ML-r2SCAN meta-GGA predicts that Ho3GaO6(01-12) (space group R-3, no. 148) has a surface formation energy of 1.33 J/m2. ML-r2SCAN meta-GGA predicts that the (01-12) surface plane of calcium disilicide (CaSi2) (space group P-3m1, no. 164) has a surface formation energy of 0.77 J/m2. ML-r2SCAN meta-GGA predicts that Cs4Sb9S9(1-11) (space group P-1, no. 2) has a surface formation energy of 0.11 J/m2. ML-r2SCAN+D4 gives the (01-1) surface of LaY8Se6S2I11 (space group P-1) a surface formation energy of 0.19 J/m2. ML-r2SCAN meta-GGA predicts that NaCdAlTe3(011) (space group C2221, no. 20) has a surface formation energy of 0.27 J/m2. ML-r2SCAN meta-GGA predicts that the (110) surface plane of tin telluride (SnTe) (space group I41md, no. 109) has a surface formation energy of 0.20 J/m2. ML-r2SCAN meta-GGA gives the (10-15) surface of Ti4SiC3 (space group P63/mmc) a surface formation energy of 2.50 J/m2. ML-r2SCAN meta-GGA gives Na3MgNb2CdH3O10(-212) (space group P-1, no. 2) a surface formation energy of 0.61 J/m2. ML-r2SCAN meta-GGA gives NaBe4H4(BH4)5(102) (space group P-4, no. 81) a surface formation energy of 0.07 J/m2. ML-r2SCAN meta-GGA gives RbIn2VN4(0001) (space group P3121, no. 152) a surface formation energy of 1.00 J/m2. ML-r2SCAN meta-GGA gives Zr8Ti5Ga3Cu3Ru10(20-1) (space group Cm, no. 8) a surface formation energy of 2.10 J/m2. ML-r2SCAN meta-GGA gives Li2Ca2SnTe(001) (space group C2/m, no. 12) a surface formation energy of 0.53 J/m2. ML-r2SCAN meta-GGA gives La3MgO(001) (space group Pmmm, no. 47) a surface formation energy of 0.82 J/m2. ML-r2SCAN meta-GGA gives Tl5IrS4(211) (space group Im-3m, no. 229) a surface formation energy of 0.21 J/m2. ML-r2SCAN+rVV10 gives RuCoTe(001) (space group P4/nmm, no. 129) a surface formation energy of 0.27 J/m2. ML-r2SCAN meta-GGA predicts that NaSc6Zr2N9(0001) (space group P63/mmc, no. 194) has a surface formation energy of 1.19 J/m2. ML-r2SCAN meta-GGA predicts that Ca3PtIn3Si2(30-32) (space group P-62m, no. 189) has a surface formation energy of 0.97 J/m2. ML-r2SCAN meta-GGA gives HfGeS3(101) (space group Pnma, no. 62) a surface formation energy of 0.12 J/m2. ML-r2SCAN meta-GGA gives Tb2Ni2Al(110) (space group Cmmm, no. 65) a surface formation energy of 1.46 J/m2. ML-r2SCAN meta-GGA gives YScSb(331) (space group F-43m, no. 216) a surface formation energy of 0.86 J/m2. ML-r2SCAN meta-GGA gives the (112) surface of CoGaGe2 (space group Cmcm) a surface formation energy of 0.83 J/m2. ML-r2SCAN meta-GGA predicts that the (111) surface of EuPt2 (space group Fd-3m) has a surface formation energy of 1.43 J/m2. ML-r2SCAN meta-GGA predicts that the (111) surface of Ta7B6O3 (space group Cmmm) has a surface formation energy of 2.15 J/m2. ML-r2SCAN meta-GGA gives ScSi16Rh7(010) (space group Fmmm, no. 69) a surface formation energy of 1.28 J/m2.